Ti8Zn3Cr2O23 [Fdd2, No. 43] was studied in ML-r2SCAN, where its mean electron mass equals 8 m_e. Na2Pr4Si3Ge2S17 [P-1] was studied in ML-r2SCAN, where its mean electron mass equals 2.3 m_e.